These calculated values have been blurred a little, so none is exact

approximate HSE06 gives Sc on Hf's site next to Si on Hf's site in HfO2 in Pca21 an E$_{bind}$ for Sc$_{\mathrm{Hf}}$′ + Si$_{\mathrm{Hf}}^{•}$ ⇌ (Sc$_{\mathrm{Hf}}$-Si$_{\mathrm{Hf}}$)$^{×}$ (isolated defects minus complex) of 0.68 eV.
approximate HSE06 predicts that Te on Si's site next to Zn on Si's site in diamond cubic Si in Fd-3m has an E$_{bind}$ for Te$_{\mathrm{Si}}^{••}$ + Zn$_{\mathrm{Si}}$′ ⇌ (Te$_{\mathrm{Si}}$-Zn$_{\mathrm{Si}}$)$^{•}$ (isolated defects minus complex) of 1.65 eV.
approximate HSE06 predicts that a pair made of N substituting for O and Ta substituting for Sn in cassiterite (tin dioxide) has an E$_{bind}$ for N$_{\mathrm{O}}^{×}$ + Ta$_{\mathrm{Sn}}^{•}$ ⇌ (N$_{\mathrm{O}}$-Ta$_{\mathrm{Sn}}$)$^{•}$ (isolated defects minus complex) of -0.2 eV.
approximate HSE06 predicts that a pair made of antisite Ga on the As sublattice and an As vacancy in zincblende gallium arsenide in F$\bar{4}$3m (remark: Ga_As–v_As can rearrange into a lower defect; v_As can rearrange into a lower defect) has an E$_{bind}$ for Ga$_{\mathrm{As}}$′′ + V$_{\mathrm{As}}^{•}$ ⇌ (Ga$_{\mathrm{As}}$-V$_{\mathrm{As}}$)′ (isolated defects minus complex) of 0.95 eV.
approximate HSE06 predicts that a pair made of C substituting for N and Ge substituting for Al in wurtzite aluminum nitride has an E$_{bind}$ for neutral defects (isolated defects minus complex) of 5.44 eV.
approximate HSE06 predicts that an oxygen divacancy in cubic yttrium oxide has an E$_{bind}$ for V$_{\mathrm{O}}^{•}$ + V$_{\mathrm{O}}^{•}$ ⇌ (V$_{\mathrm{O}}$-V$_{\mathrm{O}}$)$^{••}$ (isolated defects minus complex) of -0.24 eV.
approximate HSE06 predicts that a pair made of S at a substitutional site and H in an interstitial position in diamond-cubic germanium in Fd$\bar{3}$m has an E$_{bind}$ for p-type limit, E$_F$ = E$_v$ (isolated defects minus complex) of 1.02 eV.
approximate HSE06 gives a pair made of Al substituting for Ga and Li substituting for Zn in InGaZnO$_4$ (IGZO) in P2/m (compositionally ordered alloy) an E$_{bind}$ for p-type limit, E$_F$ = E$_v$ (isolated defects minus complex) of 0.14 eV.